crystal, space group, system, method, migration energy ΔEm [eV]
Rb₂TlCu₃S₅, P2₁, "copper vacancy hopping, ion charge: 1, path: the easiest", ML-r²SCAN on a learned potential's paths, 0.77